Estimates, from a fitted model

For each compound: ML-estimated energy gap [eV]; ML-estimated zero-frequency dielectric constant
Cu0.6Li0.4InAs2Se6: 1.26 18.4
Hg1 Rb1 Sb1 Se5 Sn2: 1.54 21.8
Ga2 Mn3 P4: 0.92 17.0
Pb0.83Sr0.17Te (Fm-3m): 0.58 171
Al3 F5 O9 Sr7: 6.06 12.6
Sc0.75Yb1.25O3: 4.66 18.3
Al0.1Cd0.9Sb0.12Te0.88: 1.32 11.8
AlAuSe2: 2.14 10.4
Se0.9S0.1: 1.96 10.7
S4 Tb1 Tl1: 1.95 15.7
Eu1 K1 Sb1: 0.78 13.6
NaMnAg3Br6: 2.93 8.5
Ag1 P2 Sb1 Se6: 1.67 18.9
Fe0.19Ni1.81P2S6: 1.54 9.3
SiH3.6Cl0.4: 7.25 3.99
BaZnSn2As4: 0.69 17.2
Tm0.75Dy0.25VO4 (I41/amd): 3.62 11.1
Zr0.08Hf0.92O2 (P21/c): 5.52 18.3
ZnNCl3O2: 3.78 4.97
CuIn0.8Al0.2Se2: 1.22 11.2
C0.95N0.05 (Fd-3m): 2.62 6.0
Hg1 P4: 0.81 15.8
Cs1 Lu1 O6 S2 (P63mc): 6.06 7.1
As1 Hg1 Rb1 S3: 2.32 13.4
Ba0.9SPb0.1: 2.89 16.9
O4 Pb1 Zn2 (Pbam): 2.07 14.9
Bi1.8Sb0.2YO4Cl: 2.36 23.1
Al0.59Ga0.41N: 4.73 9.3
Al0.21Ga1.79O3: 5.12 10.9
In2 Mn1 Pt3 S7 Se3: 1.18 14.5
K0.2Rb0.8Nb2SbS10: 1.73 12.4
Be3.3Zn0.7O: 1.84 12.6